Estimated by a model fitted to DFT

Compound & Functional & Remark & Work of interfacial separation [J/m^2] \\
\hline
CrB-type TaB(001) on cubic BeSe(110) & ML-predicted r2SCAN+rVV10 & this method failed a lab check: work of separation & 1.4 \\